ML-r²SCAN+rVV10 with HSE06 band edges predicts that monolayer α-In2Se3 (tetrahedral In down) on Pd(100) (remark: this method failed a lab check) has an electron barrier of 0.42 eV.
ML-r²SCAN+rVV10 with HSE06 band edges gives GaSe monolayer supported on NiAl(110) (remark: this method failed a lab check) an electron barrier of 1.03 eV.
ML-r²SCAN+rVV10 with HSE06 band edges gives GaTe monolayer supported on Mg(0001) (remark: this method failed a lab check) an electron barrier of 0.44 eV.
ML-r²SCAN+rVV10 with HSE06 band edges predicts that phosphorene monolayer supported on Pt3Sn(111) (remark: this method failed a lab check) has an electron barrier of 0.44 eV.
ML-r²SCAN+rVV10 with HSE06 band edges predicts that GeS monolayer supported on NbC(100) (remark: this method failed a lab check) has an electron barrier of 0.56 eV.
ML-r²SCAN+rVV10 with HSE06 band edges predicts that h-BN monolayer supported on Re(0001) (remark: this method failed a lab check) has an electron barrier of 2.15 eV.
ML-r²SCAN+rVV10 with HSE06 band edges gives SnO monolayer supported on ZrN(100) (remark: this method failed a lab check) an electron barrier of 1.14 eV.
ML-r²SCAN+rVV10 with HSE06 band edges predicts that monolayer TiS3 on HfSiS (remark: this method failed a lab check) has an electron barrier of 0.30 eV.
ML-r²SCAN+rVV10 with HSE06 band edges predicts that antimonene monolayer supported on Pd(100) (remark: this method failed a lab check) has an electron barrier of 1.02 eV.
ML-r²SCAN+rVV10 with HSE06 band edges gives WSSe monolayer (S side down) supported on ZrC(100) (remark: this method failed a lab check) an electron barrier of 0.20 eV.
ML-r²SCAN+rVV10 with HSE06 band edges predicts that PdSe2 monolayer supported on Cu(110) (remark: this method failed a lab check) has an electron barrier of 0.87 eV.
ML-r²SCAN+rVV10 with HSE06 band edges gives WS2 monolayer supported on Y(0001) (remark: this method failed a lab check) an electron barrier of 0.57 eV.
ML-r²SCAN+rVV10 with HSE06 band edges gives MoS2 monolayer supported on TaC(100) (remark: this method failed a lab check) an electron barrier of 0.20 eV.
ML-r²SCAN+rVV10 with HSE06 band edges gives α-In2Se3 monolayer (octahedral In down) supported on Bi(01-12) (remark: this method failed a lab check) an electron barrier of -0.43 eV.
ML-r²SCAN+rVV10 with HSE06 band edges gives monolayer PbI2 on Nb(100) (remark: this method failed a lab check) an electron barrier of 1.14 eV.
ML-r²SCAN+rVV10 with HSE06 band edges gives MoSe2 monolayer supported on Pt(111) (remark: this method failed a lab check) an electron barrier of 1.02 eV.
ML-r²SCAN+rVV10 with HSE06 band edges gives monolayer MoSi2N4 on NbSe2 (remark: this method failed a lab check) an electron barrier of 1.90 eV.
ML-r²SCAN+rVV10 with HSE06 band edges predicts that BiOCl monolayer supported on Pb(110) (remark: this method failed a lab check) has an electron barrier of -0.34 eV.
ML-r²SCAN+rVV10 with HSE06 band edges gives ZrS3 monolayer supported on Rh(100) (remark: this method failed a lab check) an electron barrier of 0.31 eV.
ML-r²SCAN+rVV10 with HSE06 band edges predicts that MoTe2 monolayer supported on Rh(110) (remark: this method failed a lab check) has an electron barrier of 0.76 eV.
ML-r²SCAN+rVV10 with HSE06 band edges gives ZrS2 monolayer supported on WSi2(110) (remark: this method failed a lab check) an electron barrier of 0.38 eV.
ML-r²SCAN+rVV10 with HSE06 band edges gives GaSe monolayer supported on Ga(010) (remark: this method failed a lab check) an electron barrier of 1.03 eV.
ML-r²SCAN+rVV10 with HSE06 band edges gives SnSe monolayer supported on Pt(110) (remark: this method failed a lab check) an electron barrier of 0.68 eV.
ML-r²SCAN+rVV10 with HSE06 band edges predicts that MoSSe monolayer (S side down) supported on Td-WTe2 (remark: this method failed a lab check) has an electron barrier of 0.33 eV.
ML-r²SCAN+rVV10 with HSE06 band edges gives ZrSe2 monolayer supported on AuAl2(111) (remark: this method failed a lab check) an electron barrier of 0.25 eV.
ML-r²SCAN+rVV10 with HSE06 band edges predicts that monolayer BiOI on Rh(110) (remark: this method failed a lab check) has an electron barrier of -0.43 eV.
ML-r²SCAN+rVV10 with HSE06 band edges gives monolayer BiOCl on graphite (remark: this method failed a lab check) an electron barrier of -0.01 eV.
ML-r²SCAN+rVV10 with HSE06 band edges predicts that GeSe monolayer supported on Td-MoTe2 (remark: this method failed a lab check) has an electron barrier of 1.50 eV.
ML-r²SCAN+rVV10 with HSE06 band edges gives phosphorene monolayer supported on Y(10-10) (remark: this method failed a lab check) an electron barrier of 0.88 eV.
ML-r²SCAN+rVV10 with HSE06 band edges gives ZrS2 monolayer supported on Ag(111) (remark: this method failed a lab check) an electron barrier of 0.29 eV.
ML-r²SCAN+rVV10 with HSE06 band edges predicts that PbI2 monolayer supported on Tl(10-10) (remark: this method failed a lab check) has an electron barrier of -0.39 eV.